Estimated by a model fitted to DFT

formula; functional; remark; work of separation W_sep [J/m^2]
hexagonal Ti (10-10) deposited on rhombohedral BaTiF6 (01-12); ML-predicted r²SCAN+rVV10; this method failed a lab check: work of separation; 1.5
P-3m1 MgAl2C2(0001) on Fm-3m CeO2(111); ML-predicted r²SCAN+rVV10; -; 1.5
cubic Ba2MgWO6 (100) deposited on kesterite-type Cu2ZnGeTe4 (100); ML-predicted r²SCAN+rVV10; -; 0.5
D03 LaMg3 (100) deposited on α-CaF2 (110); ML-predicted r²SCAN+rVV10; this method failed a lab check: work of separation; 0.8
defect chalcopyrite ZnAl2Te4 (100) deposited on rhombohedral LaCuO2 (01-12); ML-predicted r²SCAN+rVV10; -; 0.3
R-3m Y2C(10-14) on Cmcm Pd3S(001); ML-predicted r²SCAN+rVV10; -; 3.4
hexagonal VP (10-10) deposited on cubic LaPd3 (110); ML-predicted r²SCAN+rVV10; -; 2.8
oP10-CrB4 (001) deposited on tetragonal TaRu (101); ML-predicted r²SCAN+rVV10; -; 5.1
tetragonal Ta2B (001) deposited on orthorhombic LaRh (010); ML-predicted r²SCAN+rVV10; -; 2.9
cubic AlP (100) deposited on tetragonal CaHI (001); ML-predicted r²SCAN+rVV10; -; 0.3
CsCl-type TiRe (100) deposited on hexagonal GaN (10-10); ML-predicted r²SCAN+rVV10; this method failed a lab check: work of separation; 3
P6/mmm ThNi2(10-11) on P212121 GeF2(100); ML-predicted r²SCAN+rVV10; this method failed a lab check: work of separation; 2.8
hexagonal YB2 (10-10) deposited on cubic Ge (100); ML-predicted r²SCAN+rVV10; this method failed a lab check: work of separation; 2.9
hexagonal ScB2 (0001) deposited on hexagonal Be (0001); ML-predicted r²SCAN+rVV10; -; 4.4
V-terminated V3Si (001) covered by K (110); ML-predicted r²SCAN+rVV10; this method has passed no lab check, and failed one on pairs that react; 0.9
cubic CoSi2 (111) deposited on 3C-Ag (100); ML-predicted r²SCAN+rVV10; -; 2.2